| Formula | Symmetry | Case | Method | Remark | Result |
|---|---|---|---|---|---|
| amorphous Ge15S42Si43 | - | - | ML-r²SCAN+rVV10 | a learned potential made the glass | density (d) 2.51 g/cm3 |
| KTa0.5Nb0.5O3/KNb0.25Sb0.75O3 heterostructure on KTaO3(001) | - | - | an ML model of a dielectric-dependent hybrid + SOC | this method failed a lab check | valence-band edge of KTa0.5Nb0.5O3 above that of KNb0.25Sb0.75O3 0.32 eV |
| In2Ir3Mg12PdSc4 | I212121, #24 | - | ML-r2SCAN | - | shear modulus of elasticity 33.0 GPa |
| Cu8Ga7O16Y | C2/m, #12 | - | ML-r²SCAN+rVV10 | - | heat of formation -1.65 eV per atom |
| UCuP2 | Fmm2 | - | ML-r2SCAN | - | heat of formation -0.79 eV per atom |
| actinium oxyfluoride | R-3m, #166 | Ac self-interstitial | ML-DD-RSH-CAM | further charges may be stable | (0/-) charge transition level above the VBM 6.54 eV |
| amorphous aluminum sodium oxide (Na/(Al+Na) = 0.1) | - | - | ML-r²SCAN+rVV10 | a learned potential made the glass | formation energy E_f -3.15 eV per atom |
| Mg5Si3Ag6Te6Se8 | I41/a | Ag migration by the interstitial mechanism, charge: 1, path: the easiest | ML-r²SCAN on a learned potential's paths | - | diffusion energy barrier 0.19 eV |
| a-Ca0.6Zr0.4Te1.02N0.25 on a GaN substrate | - | - | ML-r²SCAN with hybrid band edges | a learned potential made the glass; this method failed a lab check | conduction-band edge of Ca0.6Zr0.4Te1.02N0.25 above that of GaN 0.93 eV |
| Al8La3NbSc2 | R-3m, #166 | - | ML-r2SCAN | - | heat of formation -0.43 eV per atom |
| C2/m Nb2Se(001) on P4/nmm LaOF(001) | - | - | ML-r²SCAN+rVV10 with HSE06 band edges | this method failed a lab check | electron barrier height 2.83 eV |
| Ge2O6Ti | C2/c, #15 | (11-1) surface, from the bulk band edges | ML-HSE06 | - | ionization potential (IP) 9.45 eV |
| amorphous Ti0.8N0.2O1.9 on SiGe3 | - | - | ML-r²SCAN with hybrid band edges | a learned potential made the glass; this method failed a lab check | conduction-band edge of Ti0.8N0.2O1.9 above that of SiGe3 0.67 eV |
| Ti2Pd3 on 3C-SiC(110) | - | - | ML-r²SCAN with HSE06 band edges | this method failed a lab check | electron barrier height 0.49 eV |
| SiS2F12 | P-3 | - | ML-HSE06 | - | estimated energy band gap 7.27 eV |
| WIr3/Ge(110) Schottky junction | - | - | ML-r2SCAN | - | specific interface energy γi 1.08 J/m2 |